Surrogate-model predictions

* trigonal Ti$_2$O (0001)/cubic V$_3$Sb (111) interface: ML-predicted r2SCAN+rVV10 work per unit area to separate the interface into two free surfaces 4.3 J m⁻²
* CsCl-type TbMg (110)/hexagonal YSi$_2$ (11-20) interface: ML-predicted r2SCAN+rVV10 work per unit area to separate the interface into two free surfaces 1.8 J m⁻²
* orthorhombic WTe$_2$ (001)/zircon-type ThSiO$_4$ (100) interface: ML-predicted r2SCAN+rVV10 (remark: this method failed a lab check: work of separation) work per unit area to separate the interface into two free surfaces 0.4 J m⁻²
* delafossite PtCoO$_2$ (01-12)/hexagonal Zr (0001) interface: ML-predicted r2SCAN+rVV10 work per unit area to separate the interface into two free surfaces 4.5 J m⁻²